# Neural-network predictions for materials that may not exist (not simulated directly)

Task: estimate the ML-r²SCAN+rVV10 shifted to the HSE06 gap result for triclinic SnAs4H2PbS2N6 in P-1, triclinic.
Answer: real refractive index (589 nm) 2.7

Task: estimate the ML-r²SCAN+U result for orthorhombic V2Co2O7 in Fdd2, orthorhombic.
Answer: E(lowest non-FM order) − E(FM) -5 meV per magnetic atom

Q: What does ML-r²SCAN+SOC give for TlGaAs6O18 in Imm2?
A: The r²SCAN bandgap including SOC is 1.6 eV.

Task: estimate the ML-r2SCAN result for a (001) slab of monoclinic Sr8O9 in C2/c, monoclinic.
Answer: mean tensile surface stress (τ_11 + τ_22)/2 0.6 N/m